Properties predicted by machine learning for possibly hypothetical materials.

Calculations on H in an interstitial position in SrBiSbO6 [P-31c] with ML-HSE06 hybrid DFT (remark: further charges may be stable) yield a (0/-) defect level above the top of the valence band of 2.97 eV.
With ML-HSE06 hybrid DFT, we obtain for Fe on Ge's site in Ge5Si11 [Cm] (remark: further charges may be stable) a (0/-) defect level above the top of the valence band of 0.59 eV.
With ML-HSE06 hybrid DFT, we obtain for a vanadium atom occupying an Al lattice site in Cs7KAl4Ag4Sb8 [R3] (remark: further charges may be stable) a (0/-) defect level above the top of the valence band of 0.99 eV.
Calculations on a Li atom occupying a Cd lattice site in ordered Zn0.5Cd0.5Te [Pmn21] with ML-r2SCAN+rVV10 with HSE06 band edges (remark: further charges may be stable) yield a (0/-) defect level above the top of the valence band of 0.04 eV.
Calculations on F vacancy in NaCa6GdF16 [P-6m2] with ML-HSE06 hybrid DFT (remark: further charges may be stable) yield a (0/-) defect level above the top of the valence band of 8.27 eV.
Calculations on a Ca-on-As antisite defect in calcium gallium arsenide Ca3GaAs3 [Pnma] with ML-HSE06 hybrid DFT (remark: further charges may be stable) yield a (0/-) defect level above the top of the valence band of 0.79 eV.
Calculations on a Mg atom occupying a Sc lattice site in spinel ZnSc2O4 with ML-r2SCAN with HSE06 band edges (remark: further charges may be stable) yield a (0/-) defect level above the top of the valence band of 0.81 eV.
With ML-r2SCAN with HSE06 band edges, we obtain for an Au atom occupying a Ti lattice site in Ti3O3N2 [Cm] (remark: further charges may be stable) a (0/-) defect level above the top of the valence band of 1.36 eV.
Calculations on C on Sb's site in YPtSb [F-43m] with ML-HSE06 hybrid DFT (remark: further charges may be stable) yield a (0/-) defect level above the top of the valence band of 0.00 eV.
With ML-r2SCAN with HSE06 band edges, we obtain for P vacancy in BeP2 [P43212] (remark: further charges may be stable) a (0/-) defect level above the top of the valence band of 1.42 eV.
Calculations on Mg on La's site in LaPS4 [I41/acd] with ML-r2SCAN+rVV10 with HSE06 band edges (remark: further charges may be stable) yield a (0/-) defect level above the top of the valence band of 1.00 eV.
Calculations on a Pt atom occupying an In lattice site in indium tantalate [P2/c] with ML-HSE06 hybrid DFT (remark: further charges may be stable) yield a (0/-) defect level above the top of the valence band of 3.81 eV.